ML-r²SCAN gives a (101̄4)-oriented surface of iron zirconium nitride FeZrN₂ (R3̄m) a work function Φ of 2.93 eV.
ML-PBEsol gives a (113)-oriented surface of LiCaZn₃Al₄ intermetallic (P4/mmm) a work function Φ of 3.82 eV.
ML-r²SCAN predicts that a (101̄7)-oriented surface of Ba₂Mg₂Zn₁₅ intermetallic (R3̄m) has a work function Φ of 3.23 eV.
ML-r²SCAN predicts that the (100) surface of HfRhGe (Pnma) has a work function Φ of 3.15 eV.